Estimates for ideal, clean interfaces

Compound & Method & Remark & Work of separation W$_{sep}$ [J m-2] \\
\hline
NbPd$_3$(112) on a NdHg(110) substrate & ML-predicted r2SCAN+rVV10 & - & 2.83 \\
P63/mmc V2AlC(0001) on Pm-3m NiAl(110) & ML-predicted r2SCAN+rVV10 & - & 4.48 \\
P4/mmm BaNb4O6(001) on I-4m2 KGa3(112) & ML-predicted r2SCAN+rVV10 & this method failed a lab check: work of separation & 1.13 \\
Sr(0001) on a Nb$_3$Si$_2$(111) substrate & ML-predicted r2SCAN+rVV10 & - & 1.88 \\
LiCl(100) on a BaMoO$_4$(001) substrate & ML-predicted r2SCAN+rVV10 & - & 0.44 \\
KMgF$_3$(100) on a FeP$_2$(101) substrate & ML-predicted r2SCAN+rVV10 & - & 0.55 \\
NbB$_2$(10$\bar{1}$1) on an In(110) substrate & ML-predicted r2SCAN+rVV10 & - & 1.59 \\
V$_3$B$_4$(001) on a Nb$_3$B$_2$(100) substrate & ML-predicted r2SCAN+rVV10 & - & 5.32 \\
RhSi(110) on a ZrS$_3$(001) substrate & ML-predicted r2SCAN+rVV10 & this method failed a lab check: work of separation & 0.88 \\
CrSb(10$\bar{1}$0) on a Ti$_2$GaC(0001) substrate & ML-predicted r2SCAN+rVV10 & - & 3.11 \\
BaO(100) on a Cu$_2$ZnSnS$_4$(001) substrate & ML-predicted r2SCAN+rVV10 & - & 1.19 \\
F-43m ZnTe(111)B on R-3m Bi2Te2Se(0001) & ML-predicted r2SCAN+rVV10 & - & 0.28 \\